At the ML-r2SCAN level, K2Rb2HfZrF12 (C2/c) shows a shear modulus of 13.8 GPa. At the ML-r²SCAN with HSE06 band edges level, C on Al's site in Al2O3 (R-3c) (in the growth that favours it most) (remark: further charges may be stable) shows a formation energy with the Fermi level at midgap of 4.54 eV. At the ML-r2SCAN level, LaCu2 on top of c-BN (001) shows a specific interface energy γi of 3.18 J m-2. According to ML-HSE06, Cs3CeF6 (Fm-3m) has an estimated band gap Eg of 2.86 eV. According to ML-r2SCAN, Ac2Ag2SnW4S15 (Fdd2) has an estimated band gap Eg of 1.42 eV. According to ML-r²SCAN+rVV10, Te71Sn18Ge11 glass (remark: a learned potential made the glass) has a formation energy of 0.01 eV atom⁻¹. At the ML-r²SCAN+U level, Cr2Ti7O17 (P-1) shows an effective hole mass of 17.5 m0. According to ML-r²SCAN+rVV10, a neutral Cu-site vacancy in La3CuAs2Te2 (Fdd2) (at the Cu-rich extreme) has a defect formation energy of 0.32 eV. At the ML-HSE06 level, Li2Fe6O9 (P-43m) shows an estimated band gap Eg of 0.73 eV. At the ML-r²SCAN+rVV10 level, BaSr3Ca2S6O24 (P1) shows a bulk modulus B of 60 GPa. According to ML-r2SCAN, LaHfO (P2_1/m) has an E_f of -1.96 eV atom⁻¹. At the ML model of the study of a defect (r²SCAN, against HSE06's band edges) level, a Lu substitutional on Sn in BeZnSn2As4 (Pnnm) (remark: further charges may be stable) shows an E_f(defect) at EF = (EV + EC)/2 for the most favorable chemical potentials of 1.59 eV.